Machine-learned estimates follow: all values approximate what the named method would give, and none is a calculation or measurement. Some random noise has been added.

The ML-predicted r2SCAN value of the energy of segregation (dopant at the optimal interface site minus dopant in the semiconductor) for Hf at an interstitial site sitting between the LaSe film and the Si(111) surface (remark: an idealized interface) is -1.21 eV.
For substitutional P on the Si site at the buried interface of amorphous Ga2O3-covered Si(001) (remark: an idealized interface; a learned potential made the glass), ML-predicted r2SCAN gives the energy of segregation (dopant at the optimal interface site minus dopant in the semiconductor) as -0.96 eV.
In the ML-predicted r2SCAN description of a single Sb atom replacing Ge at the plane of contact between ErSi and Ge(001) (remark: an idealized interface), the segregation energy (final minus initial energy as the dopant leaves the semiconductor interior for the best interface site) is -0.9 eV.
Method: ML-predicted r2SCAN; property: dopant segregation energy; structure: an interstitial Pt atom at the interface between VSi2 and Ge(110) (remark: an idealized interface); value: -3.2 eV.
